Estimates from a network trained on simulations for known or invented materials

Calculations on the Al0.0625In0.9375As/MgTe0.125Se0.875 heterojunction on a (001) In0.25Ga0.75Sb substrate with ML-HSE06 + SOC (remark: this method failed a lab check) yield a conduction-band offset (MgSe0.875Te0.125 minus In0.9375Al0.0625As) of 1.32 eV.
With ML-HSE06 + SOC, we obtain for the In0.1875Al0.0625Ga0.75N/Ga0.9375Al0.0625N heterojunction on a (0001) AlN substrate (remark: this method failed a lab check) a conduction-band offset (Al0.0625Ga0.9375N minus In0.1875Al0.0625Ga0.75N) of 0.59 eV.
Calculations on the Cd0.3125Zn0.6875Se/Zn0.5625Mg0.4375Se0.75Te0.25 heterojunction on a (110) Ge substrate with ML-HSE06 + SOC (remark: this method failed a lab check) yield a conduction-band offset (Zn0.5625Mg0.4375Se0.75Te0.25 minus Zn0.6875Cd0.3125Se) of 0.50 eV.
Calculations on the Ga0.625Al0.375P/In0.3125Ga0.6875As0.0625P0.9375 heterojunction on a (001) GaAs substrate with ML-HSE06 + SOC (remark: this method failed a lab check) yield a conduction-band offset (In0.3125Ga0.6875As0.0625P0.9375 minus Al0.375Ga0.625P) of 0.28 eV.
With ML-HSE06 + SOC, we obtain for the Ga0.625In0.375As/AlP0.8125As0.1875 heterojunction on a (001) GaAs substrate (remark: this method failed a lab check) a conduction-band offset (AlAs0.1875P0.8125 minus In0.375Ga0.625As) of 0.08 eV.
Calculations on Si0.3125Ge0.625Sn0.0625/Si0.53125Ge0.46875 on MgS0.9375Te0.0625(110) with ML-HSE06 + SOC (remark: this method failed a lab check) yield a conduction-band offset (Si0.53125Ge0.46875 minus Si0.3125Ge0.625Sn0.0625) of -0.14 eV.
Calculations on the GaP0.125As0.875/GaP0.625As0.375 heterojunction on a (001) GaAs substrate with ML-HSE06 + SOC (remark: this method failed a lab check) yield a conduction-band offset (GaAs0.375P0.625 minus GaAs0.875P0.125) of 0.15 eV.
With ML-HSE06 + SOC, we obtain for In0.5625Al0.1875Ga0.25As/In0.1875Ga0.8125As0.9375Sb0.0625 on In0.75Al0.25As(001) (remark: this method failed a lab check) a conduction-band offset (In0.1875Ga0.8125As0.9375Sb0.0625 minus In0.5625Al0.1875Ga0.25As) of -0.10 eV.
Calculations on the In0.1875Al0.8125As0.1875P0.8125/Ge heterojunction on a (001) GaP substrate with ML-HSE06 + SOC (remark: this method failed a lab check) yield a conduction-band offset (Ge minus In0.1875Al0.8125As0.1875P0.8125) of 0.28 eV.
With ML-HSE06 + SOC, we obtain for the Ga0.8125In0.1875As/GaSb0.25P0.75 heterojunction on a (001) GaAs substrate (remark: this method failed a lab check) a conduction-band offset (GaP0.75Sb0.25 minus In0.1875Ga0.8125As) of 0.45 eV.
With ML-HSE06 + SOC, we obtain for Si0.3125Ge0.6875/Si0.375Ge0.625 on Si(110) (remark: this method failed a lab check) a conduction-band offset (Si0.375Ge0.625 minus Si0.3125Ge0.6875) of 0.00 eV.
With ML-HSE06 + SOC, we obtain for the Ga0.125In0.875As/GaSb0.6875P0.3125 heterojunction on a (001) In0.625Al0.375As substrate (remark: this method failed a lab check) a conduction-band offset (GaP0.3125Sb0.6875 minus In0.875Ga0.125As) of 0.82 eV.
With ML-HSE06 + SOC, we obtain for the Ga0.8125Al0.1875Sb/Ga0.5In0.5As heterojunction on a (001) AlSb substrate (remark: this method failed a lab check) a conduction-band offset (In0.5Ga0.5As minus Al0.1875Ga0.8125Sb) of -0.92 eV.
With ML-HSE06 + SOC, we obtain for the Ga0.6875In0.3125As/Ga0.25Al0.75Sb heterojunction on a (001) GaSb substrate (remark: this method failed a lab check) a conduction-band offset (Al0.75Ga0.25Sb minus In0.3125Ga0.6875As) of 1.32 eV.
With ML-HSE06 + SOC, we obtain for the GaAs/InAs heterojunction on a (001) GaAs substrate (remark: this method failed a lab check) a conduction-band offset (InAs minus GaAs) of -0.59 eV.
Calculations on the GaSb0.625P0.375/Hg0.5Cd0.375Mg0.125S0.5625Te0.4375 heterojunction on a (001) InP substrate with ML-HSE06 + SOC (remark: this method failed a lab check) yield a conduction-band offset (Hg0.5Cd0.375Mg0.125S0.5625Te0.4375 minus GaP0.375Sb0.625) of -0.83 eV.
Calculations on the GaAs/Ga0.375Al0.625P heterojunction on a (001) GaAs substrate with ML-HSE06 + SOC (remark: this method failed a lab check) yield a conduction-band offset (Al0.625Ga0.375P minus GaAs) of -0.16 eV.
With ML-HSE06 + SOC, we obtain for the Ga0.9375In0.0625As/Ga0.625In0.375P heterojunction on a (001) GaAs substrate (remark: this method failed a lab check) a conduction-band offset (In0.375Ga0.625P minus In0.0625Ga0.9375As) of 0.31 eV.
Calculations on the Zn0.4375Cd0.125Mg0.4375S0.6875Te0.3125/InP0.0625As0.9375 heterojunction on a (110) InP substrate with ML-HSE06 + SOC (remark: this method failed a lab check) yield a conduction-band offset (InAs0.9375P0.0625 minus Zn0.4375Cd0.125Mg0.4375S0.6875Te0.3125) of -0.78 eV.
With ML-HSE06 + SOC, we obtain for the In0.8125Ga0.1875As0.3125P0.6875/Al0.5625In0.4375Sb heterojunction on a (001) InAs substrate (remark: this method failed a lab check) a conduction-band offset (In0.4375Al0.5625Sb minus In0.8125Ga0.1875As0.3125P0.6875) of 1.02 eV.
With ML-HSE06 + SOC, we obtain for the ZnSe/Hg0.4375Zn0.4375Cd0.125S heterojunction on a (001) Hg0.1875Mg0.8125S substrate (remark: this method failed a lab check) a conduction-band offset (Hg0.4375Zn0.4375Cd0.125S minus ZnSe) of -1.01 eV.
With ML-HSE06 + SOC, we obtain for the AlP0.875As0.125/Ga0.875Al0.125P heterojunction on a (001) GaAs substrate (remark: this method failed a lab check) a conduction-band offset (Al0.125Ga0.875P minus AlAs0.125P0.875) of 0.28 eV.
With ML-HSE06 + SOC, we obtain for the Ge/Al0.5625In0.4375As heterojunction on a (110) GaAs substrate (remark: this method failed a lab check) a conduction-band offset (In0.4375Al0.5625As minus Ge) of 0.08 eV.
Calculations on the GaAs/CdSe heterojunction on a (001) InP substrate with ML-HSE06 + SOC (remark: this method failed a lab check) yield a conduction-band offset (CdSe minus GaAs) of -0.28 eV.
Calculations on the Ga0.8125In0.1875P/Sn0.03125Si0.96875 heterojunction on a (001) Si0.75Ge0.25 substrate with ML-HSE06 + SOC (remark: this method failed a lab check) yield a conduction-band offset (Si0.96875Sn0.03125 minus In0.1875Ga0.8125P) of -0.51 eV.
Calculations on CdTe/ZnTe on ZnTe(001) with ML-HSE06 + SOC (remark: this method failed a lab check) yield a conduction-band offset (ZnTe minus CdTe) of 0.64 eV.
Calculations on the Ga0.5625In0.4375Sb/In0.8125Al0.1875As0.75Sb0.25 heterojunction on a (001) GaSb substrate with ML-HSE06 + SOC (remark: this method failed a lab check) yield a conduction-band offset (In0.8125Al0.1875As0.75Sb0.25 minus In0.4375Ga0.5625Sb) of -0.49 eV.
Calculations on the CdS/CdS0.4375Se0.1875Te0.375 heterojunction on a (001) GaSb substrate with ML-HSE06 + SOC (remark: this method failed a lab check) yield a conduction-band offset (CdS0.4375Se0.1875Te0.375 minus CdS) of 0.08 eV.
With ML-HSE06 + SOC, we obtain for the InAs/In0.4375Al0.5625As0.5Sb0.5 heterojunction on a (001) InP substrate (remark: this method failed a lab check) a conduction-band offset (In0.4375Al0.5625As0.5Sb0.5 minus InAs) of 1.05 eV.
Calculations on the Al0.1875In0.8125As0.9375Sb0.0625/Ge0.6875Si0.3125 heterojunction on a (001) GaAs substrate with ML-HSE06 + SOC (remark: this method failed a lab check) yield a conduction-band offset (Si0.3125Ge0.6875 minus Al0.1875In0.8125As0.9375Sb0.0625) of 0.28 eV.
Calculations on the InAs/In0.9375Al0.0625As0.8125P0.1875 heterojunction on a (001) In0.75Al0.25As substrate with ML-HSE06 + SOC (remark: this method failed a lab check) yield a conduction-band offset (In0.9375Al0.0625As0.8125P0.1875 minus InAs) of 0.18 eV.
Calculations on the ZnS/Al0.8125Ga0.1875As0.5625P0.4375 heterojunction on a (001) GaAs substrate with ML-HSE06 + SOC (remark: this method failed a lab check) yield a conduction-band offset (Al0.8125Ga0.1875As0.5625P0.4375 minus ZnS) of -0.01 eV.